{"compound": "CdN₂Th", "space_group": "I-42d", "system": "(001) surface plane", "method": "ML-r2SCAN", "E_SS − E_V (filled surface states) [eV]": 0.252}
{"compound": "GaLa₃NiS₇", "space_group": "P6₃", "system": "(10-10) surface plane", "method": "ML-r2SCAN", "E_SS − E_V (filled surface states) [eV]": 0.191}
{"compound": "CaPbS₂", "space_group": "P2₁/c", "system": "(100) surface plane", "method": "ML-r2SCAN+rVV10", "E_SS − E_V (filled surface states) [eV]": 0.161}
{"compound": "actinium bromide (AcBr₃)", "space_group": "P6₃/m", "system": "(10-10) surface plane", "method": "ML-r2SCAN+rVV10", "E_SS − E_V (filled surface states) [eV]": 0.164}
{"compound": "S₂Se₃Zn₃", "space_group": "C2/m", "system": "(10-1) surface plane", "method": "ML-r2SCAN+rVV10", "E_SS − E_V (filled surface states) [eV]": 0.172}
{"compound": "C₆H₁₂N₂O₆P₂Be₂", "space_group": "P2₁/c", "system": "(10-1) surface plane", "method": "ML-r2SCAN+rVV10", "E_SS − E_V (filled surface states) [eV]": 0.499}
{"compound": "O₆ScSm₃", "space_group": "R-3", "system": "(21-34) surface plane", "method": "ML-r2SCAN", "E_SS − E_V (filled surface states) [eV]": 0.73}
{"compound": "cobalt diarsenide (CoAs₂)", "space_group": "P2₁/c", "system": "(010) surface plane", "method": "ML-r2SCAN", "E_SS − E_V (filled surface states) [eV]": 0.264}
{"compound": "CaSr2V2O8", "space_group": "R-3m", "system": "(10-11) surface", "method": "ML-r2SCAN", "E_SS − E_V (filled surface states) [eV]": 0.234}
{"compound": "Ca₂Cl₂O₃Si", "space_group": "I4/m", "system": "(001) surface plane", "method": "ML-r2SCAN", "E_SS − E_V (filled surface states) [eV]": 0.245}
{"compound": "GaLu₃O₆", "space_group": "R-3", "system": "(10-10) surface plane", "method": "ML-r2SCAN", "E_SS − E_V (filled surface states) [eV]": 0.68}
{"compound": "K₄Nb₂OS₁₀", "space_group": "Pca2₁", "system": "(100) surface plane", "method": "ML-r2SCAN", "E_SS − E_V (filled surface states) [eV]": 0.195}
{"compound": "Y3Au3Sb4", "space_group": "I-43d", "system": "(110) surface", "method": "ML-r2SCAN", "E_SS − E_V (filled surface states) [eV]": 0.242}
{"compound": "barium gallate (BaGa₂O₄)", "space_group": "Pnma", "system": "(001) surface plane", "method": "ML-r2SCAN", "E_SS − E_V (filled surface states) [eV]": 0.316}
{"compound": "Be₂CdS₄Zn", "space_group": "I-42m", "system": "(001) surface plane", "method": "ML-r2SCAN+rVV10", "E_SS − E_V (filled surface states) [eV]": 0.315}
{"compound": "barium metatantalate (BaTa₂O₆)", "space_group": "C222₁", "system": "(110) surface plane", "method": "ML-r2SCAN", "E_SS − E_V (filled surface states) [eV]": 0.422}
{"compound": "KCu2(SeO4)2(OH)2", "space_group": "C2/m", "system": "(20-1) surface", "method": "ML-r2SCAN", "E_SS − E_V (filled surface states) [eV]": 0.152}
{"compound": "Rb2CsCl3", "space_group": "Pnma", "system": "(101) surface", "method": "ML-r2SCAN+rVV10", "E_SS − E_V (filled surface states) [eV]": 0.371}
{"compound": "As₄Be₄K₃Li", "space_group": "P-6m2", "system": "(11-21) surface plane", "method": "ML-r2SCAN", "E_SS − E_V (filled surface states) [eV]": 0.180}
{"compound": "Li2GaBS4", "space_group": "I-4", "system": "(102) surface", "method": "ML-r2SCAN", "E_SS − E_V (filled surface states) [eV]": 0.55}
{"compound": "Na₂Nb₄O₁₁", "space_group": "R-3c", "system": "(0001) surface plane", "method": "ML-r2SCAN", "E_SS − E_V (filled surface states) [eV]": 0.181}
{"compound": "Gd₂OS₂", "space_group": "P2₁/c", "system": "(100) surface plane", "method": "ML-r2SCAN", "E_SS − E_V (filled surface states) [eV]": 0.366}
{"compound": "Sr2MgUO6", "space_group": "P21/c", "system": "(010) surface", "method": "ML-r2SCAN+U", "E_SS − E_V (filled surface states) [eV]": 0.81}
{"compound": "Al₆S₄Se₈Zn₃", "space_group": "P2₁/m", "system": "(001) surface plane", "method": "ML-r2SCAN", "E_SS − E_V (filled surface states) [eV]": 0.309}